{"compound": "Ti₀.₅Zn₀.₄₂Al₀.₀₈O₁.₅₄ glass", "method": "ML-r2SCAN with HSE06's shift", "remark": "a learned potential made the glass; this method failed a lab check", "n(633 nm)": 2.193}
{"compound": "Si₂AlP", "space_group": "I-42d", "method": "ML-r2SCAN", "lateral contraction ratio ν": 0.244}
{"compound": "Ca2Si4TiGe3", "space_group": "P-4m2", "method": "ML-r2SCAN", "total DOS at the Fermi energy calculated with SOC [per eV per atom]": 0.366}
{"compound": "NiHf2O6", "space_group": "P321", "method": "ML-r2SCAN+U", "gap to the next-higher conduction band in the same spin channel [eV]": 0.00}
{"compound": "Li2AgPO4", "space_group": "I-42m", "method": "ML-r2SCAN", "effective mass of electrons along the crystallographic c axis [m₀]": 0.53}
{"compound": "InBa₂AsSe₅", "space_group": "Cmc2₁", "method": "ML-r2SCAN+rVV10 shifted to the HSE06 gap", "absorption threshold for vertical transitions at α = 1 μm⁻¹ [eV]": 2.24}
{"compound": "Y2Ho15Mg18Al4Pd", "space_group": "Immm", "method": "ML-r2SCAN", "44 component of the elastic stiffness tensor in Voigt notation [GPa]": 38.4}
{"compound": "NbZnLaCaO₆", "space_group": "P1", "system": "temperature: 300 K", "method": "ML-r2SCAN", "lattice thermal conductivity κL [W/m-K]": 2.49}